Estimated by a model fitted to DFT

Compound & Functional & Remark & W$_{sep}$ [J m-2] \\
\hline
cubic Nb$_{3}$Al$_{2}$C (100) with a cubic Ir (100) overlayer & surrogate r2SCAN+rVV10 & - & 5.47 \\
Pm-3m HoMg(100) on Pm-3m SrHg(110) & surrogate r2SCAN+rVV10 & - & 1.63 \\
spinel Mg$_{2}$GeO$_{4}$ (110) with a tetragonal BaTiO$_{3}$ (110) overlayer & surrogate r2SCAN+rVV10 & - & 2.9 \\
orthorhombic LiC (101) with a hexagonal Sc$_{5}$Si$_{3}$ (10$\bar{1}$0) overlayer & surrogate r2SCAN+rVV10 & this method failed a lab check: work of separation & 1.47 \\
tetragonal PtS(100) on cubic Cs2PtCl6(111) & surrogate r2SCAN+rVV10 & - & 0.67 \\
P-3m1 TiTe2(0001) on Cmcm MgTi2O5(001) & surrogate r2SCAN+rVV10 & this method failed a lab check: work of separation & 0.31 \\
cubic LaB$_{6}$ (111) with a rhombohedral B$_{13}$C$_{2}$ (01$\bar{1}$2) overlayer & surrogate r2SCAN+rVV10 & - & 2.78 \\
cubic Na$_{2}$Se (110) with a WC-type MoP (0001) overlayer & surrogate r2SCAN+rVV10 & this method failed a lab check: work of separation & 1.31 \\
orthorhombic perovskite-structured LaGaO$_{3}$ (100)/K (110) interface & surrogate r2SCAN+rVV10 & this method failed a lab check: a work of adhesion's change between two substrates & 0.76 \\
WSi-terminated W5Si3-structured W$_{5}$Si$_{3}$ (110)/Rh (111) interface & surrogate r2SCAN+rVV10 & this method has passed no lab check, and failed one on pairs that react & 5.23 \\
hexagonal ZnO (11$\bar{2}$0) with a hexagonal Hf$_{5}$Si$_{3}$ (10$\bar{1}$0) overlayer & surrogate r2SCAN+rVV10 & this method failed a lab check: work of separation & 2.98 \\
W-terminated tungsten carbide-structured WC (0001)/Pb (111) interface & surrogate r2SCAN+rVV10 & this method has passed no lab check, and failed one on pairs that react & 2.6 \\
C2/m CuAl(11-2) on P6/mmm FeSn(20-21) & surrogate r2SCAN+rVV10 & - & 2.29 \\
P-3m1 CaMg2Sb2(0001) on I41/a BaWO4(001) & surrogate r2SCAN+rVV10 & - & 0.69 \\
cubic PbSe (111) with a PbFCl-type BaHBr (001) overlayer & surrogate r2SCAN+rVV10 & - & 0.2 \\
scheelite CaWO$_{4}$ (101) with an α-Ti$_{2}$Se (100) overlayer & surrogate r2SCAN+rVV10 & this method failed a lab check: work of separation & 0.98 \\
monoclinic NbTe$_{2}$ (20$\bar{1}$) with an orthorhombic Fe$_{3}$Al$_{2}$Si$_{4}$ (010) overlayer & surrogate r2SCAN+rVV10 & - & 1.4 \\
trigonal SiO$_{2}$ (10$\bar{1}$1) with a cubic Sc$_{3}$InN (100) overlayer & surrogate r2SCAN+rVV10 & this method failed a lab check: work of separation & 2.97 \\
fcc Co (111) with a tetragonal NbPd$_{3}$ (112) overlayer & surrogate r2SCAN+rVV10 & - & 3.95 \\
trigonal AgScSe$_{2}$ (10$\bar{1}$0) with a fcc Rh (110) overlayer & surrogate r2SCAN+rVV10 & this method failed a lab check: work of separation & 2.21 \\
α-BiTaO$_{4}$ (100) with an orthorhombic FeSe$_{2}$ (001) overlayer & surrogate r2SCAN+rVV10 & - & 1.4 \\
Fm-3m ThSe(100) on P63/mmc SrCuAs(10-10) & surrogate r2SCAN+rVV10 & this method failed a lab check: work of separation & 1.03 \\
Fm-3m Co2MnSi(110) on R-3m KLuS2(10-14) & surrogate r2SCAN+rVV10 & this method failed a lab check: work of separation & 0.95 \\
orthorhombic BaBr$_{2}$ (101) with an orthorhombic NiSi (001) overlayer & surrogate r2SCAN+rVV10 & this method failed a lab check: work of separation & 0.49 \\
cubic ScPt (110) with a L12 NbIr$_{3}$ (100) overlayer & surrogate r2SCAN+rVV10 & - & 4.22 \\
rhombohedral PdCoO$_{2}$ (01$\bar{1}$2) with a tetragonal Zr$_{2}$Ni (211) overlayer & surrogate r2SCAN+rVV10 & - & 4.19 \\
R-3m PdCoO2(0001) on Fm-3m LaH2(111) & surrogate r2SCAN+rVV10 & - & 4.94 \\
Pnma LaRhO3(110) on R-3 La4Ti3O12(0001) & surrogate r2SCAN+rVV10 & - & 2.7 \\
hexagonal Sc$_{2}$O$_{2}$S (0001) with a tetragonal NbTe$_{4}$ (110) overlayer & surrogate r2SCAN+rVV10 & this method failed a lab check: work of separation & 0.21 \\
hexagonal NaO (10$\bar{1}$0) with a cubic MgAu (100) overlayer & surrogate r2SCAN+rVV10 & this method failed a lab check: work of separation & 2.01 \\
α-Al (100) with a cubic CoGa (111) overlayer & surrogate r2SCAN+rVV10 & - & 4.07 \\
cubic NiAl (110) with a tetragonal Pt$_{3}$Ge (112) overlayer & surrogate r2SCAN+rVV10 & - & 3.47 \\